Formula & Theory & Remark & CBO (insulator − the semiconductor) [eV] \\
\hline
amorphous ZrO2 on Ga2AsSb & ML-r²SCAN with hybrid band edges & a learned potential made the glass; this method failed a lab check & 1.93 \\